film of Cr(110) on YOF(0001) by ML-r²SCAN+rVV10 with HSE06 band edges → electron barrier 2.37 eV